Crystal, Space group, Functional, Valence-band separation E_v1 − E_v2 [eV]
LiHgAsO4, P-421m, ML-r2SCAN, 0.012
CsSr(N3)3, C2/c, ML-r2SCAN, 0.005
Sr6CeO7Cl, C2/m, ML-r2SCAN+rVV10, 1.955
C17H14ClTaO5, P-1, ML-r2SCAN+rVV10, 0.024
K2 Na2 Sn1 Te4, Fmm2, ML-r2SCAN+rVV10, 0.109
Hf7 N24 Na12 Np4 V1, P2/m, ML-r2SCAN, 0.166
Ag1 Na2 Nb1 S4, Pmn21, ML-r2SCAN, 0.001
Ni2 O5 Sr3, Immm, ML-r2SCAN+U, 0.038